Machine-learning estimates, not calculations

[surrogate r2SCAN+rVV10] I4/mmm ZrAl3(001) on P42/mnm TaO2(100): work of separation = 1.97 J/m²
[surrogate r2SCAN+rVV10] MgMoN2(10-10) on InF3(01-12): work of separation = 1.67 J/m²
[surrogate r2SCAN+rVV10] YMg(100) on AgInSe2(103) (remark: this method failed a lab check: work of separation): work of separation = 2.99 J/m²
[surrogate r2SCAN+rVV10] Pmmn RuB2(110) on Pnma SrIn2O4(001) (remark: this method failed a lab check: work of separation): work of separation = 2.39 J/m²
[surrogate r2SCAN+rVV10] I4/mmm TaNi2(112) on F-43m ScPdSb(110) (remark: this method failed a lab check: work of separation): work of separation = 2.87 J/m²
[surrogate r2SCAN+rVV10] TlInS2(10-12) on MoO3(100): work of separation = 0.32 J/m²
[surrogate r2SCAN+rVV10] MgSe(100) on HfSiO4(101): work of separation = 1.04 J/m²
[surrogate r2SCAN+rVV10] Na(100) on BiOI(001) (remark: this method failed a lab check: work of separation): work of separation = 0.62 J/m²
[surrogate r2SCAN+rVV10] Fm-3m Au(110) on P-3m1 La2O2Se(0001) (remark: this method failed a lab check: work of separation): work of separation = 0.89 J/m²
[surrogate r2SCAN+rVV10] I4/mmm TiGa3(001) on Pnma Sr2Si(001) (remark: this method failed a lab check: work of separation): work of separation = 1.45 J/m²
[surrogate r2SCAN+rVV10] Fd-3m Fe3O4(100) on Pnnm PtGe2(110): work of separation = 1.13 J/m²
[surrogate r2SCAN+rVV10] P4/mmm NbRu(101) on R-3m Bi2Te3(0001) (remark: this method failed a lab check: work of separation): work of separation = 1.98 J/m²
[surrogate r2SCAN+rVV10] CuAu(101) on PtCoO2(11−20) (delafossite structure) (remark: this method has passed no lab check, and failed one on pairs that react): work of separation = 1.95 J/m²
[surrogate r2SCAN+rVV10] W2B(001) on AlP(100) (remark: this method failed a lab check: work of separation): work of separation = 4.09 J/m²
[surrogate r2SCAN+rVV10] NaTmS2(0001) on ε-GaSe(0001): work of separation = 0.29 J/m²
[surrogate r2SCAN+rVV10] InP(110) on Rh2S3(001): work of separation = 1.51 J/m²
[surrogate r2SCAN+rVV10] Ta2GaC(0001) on rhombohedral LaAlO3(0001) (remark: this method failed a lab check: work of separation): work of separation = 1.26 J/m²
[surrogate r2SCAN+rVV10] ε-GaSe(0001) on ScAl3C3(0001): work of separation = 0.85 J/m²
[surrogate r2SCAN+rVV10] Fe(110) on CdAs2O6(10-11) (remark: this method failed a lab check: work of separation): work of separation = 2.68 J/m²
[surrogate r2SCAN+rVV10] WC(10-10) on TbN(100) (remark: this method failed a lab check: work of separation): work of separation = 2.03 J/m²
[surrogate r2SCAN+rVV10] ScNbO4(010) on BeS(100): work of separation = 1.93 J/m²
[surrogate r2SCAN+rVV10] Pm-3m HfIr3(110) on I4/mcm Ir3Si(110): work of separation = 5.31 J/m²
[surrogate r2SCAN+rVV10] P63/mmc WB2(0001) on Pbcn W2C(010): work of separation = 5.88 J/m²
[surrogate r2SCAN+rVV10] TiGa3(101) on PtSi(011): work of separation = 2.4 J/m²